Surrogate-model predictions

estimated r2SCAN+rVV10 predicts that hexagonal InN (10-10) on cubic Rb2Te (110) has a work of separation of 0.97 J/m^2.
estimated r2SCAN+rVV10 predicts that hexagonal WC (10-10) on tetragonal TiAl (110) has a work of separation of 5.05 J/m^2.
estimated r2SCAN+rVV10 predicts that body-centered cubic K (100) on orthorhombic perovskite GdGaO3 (001) (remark: this method failed a lab check: work of separation) has a work of separation of 0.74 J/m^2.
estimated r2SCAN+rVV10 predicts that hexagonal Mo2GaC (10-12) on tetragonal MoSi2 (101) has a work of separation of 2.76 J/m^2.
estimated r2SCAN+rVV10 predicts that Fd-3m TiW(100) [bcc (100)] on P6/mmm HfB2(10-11) has a work of separation of 4.06 J/m^2.
estimated r2SCAN+rVV10 gives P63mc GaN(11-20) on P21/m ZrSe3(001) a work of separation of 0.36 J/m^2.
estimated r2SCAN+rVV10 gives trigonal CaMg2As2 (0001) on trigonal MgI2 (0001) a work of separation of 0.3 J/m^2.
estimated r2SCAN+rVV10 gives Immm Ti3B4(001) on F-43m GaN(110) (remark: this method failed a lab check: work of separation) a work of separation of 3.4 J/m^2.
estimated r2SCAN+rVV10 gives cubic BaTe (100) on β-TeO3 (01-12) a work of separation of 2.1 J/m^2.
estimated r2SCAN+rVV10 gives R-3m Sr3P2O8(01-12) on R-3c IrF3(01-12) a work of separation of 1.53 J/m^2.
estimated r2SCAN+rVV10 gives cubic Mo3Ga (110) on tetragonal SnO2 (110) (remark: this method failed a lab check: work of separation) a work of separation of 2.65 J/m^2.
estimated r2SCAN+rVV10 predicts that orthorhombic MgTi2O5 (110) on cubic Rb2SnCl6 (100) has a work of separation of 0.28 J/m^2.
estimated r2SCAN+rVV10 predicts that cubic K2O (111) on trigonal MgBr2 (0001) has a work of separation of 0.19 J/m^2.
estimated r2SCAN+rVV10 gives Pm-3m PdCu3(111) on P-3m1 La2O3(0001) (remark: this method failed a lab check: work of separation) a work of separation of 0.96 J/m^2.
estimated r2SCAN+rVV10 predicts that orthorhombic Pd7Se4 (100) on orthorhombic CdP2 (100) (remark: this method failed a lab check: work of separation) has a work of separation of 1.62 J/m^2.
estimated r2SCAN+rVV10 gives hexagonal WS2 (0001) on cubic InP (110) a work of separation of 0.25 J/m^2.
estimated r2SCAN+rVV10 predicts that tetragonal PtS (101) on cubic SnTe (100) has a work of separation of 1.04 J/m^2.
estimated r2SCAN+rVV10 gives hexagonal Zn (0001) on tetragonal MoO2 (100) a work of separation of 0.73 J/m^2.
estimated r2SCAN+rVV10 predicts that Ag (001) in contact with BaWO4 (001) (scheelite type) (remark: this method failed a lab check: a work of adhesion's change between two substrates) has a work of separation of 0.5 J/m^2.
estimated r2SCAN+rVV10 predicts that rhombohedral NiS (10-11) on hexagonal WC (10-10) has a work of separation of 2.25 J/m^2.
estimated r2SCAN+rVV10 predicts that L12-ordered CuAu3 (110) on trigonal GeO2 (10-10) (remark: this method failed a lab check: work of separation) has a work of separation of 1.96 J/m^2.
estimated r2SCAN+rVV10 predicts that Cu (001) in contact with LaScO3 (100) (orthorhombic perovskite type) (remark: this method failed a lab check: a work of adhesion's change between two substrates) has a work of separation of 1.23 J/m^2.
estimated r2SCAN+rVV10 predicts that Sc(0001) on Ni2Si(210) (Co2Si structure) (remark: this method has passed no lab check, and failed one on pairs that react) has a work of separation of 3.74 J/m^2.
estimated r2SCAN+rVV10 predicts that orthorhombic CrB (010) on tetragonal NbAs (103) has a work of separation of 3.67 J/m^2.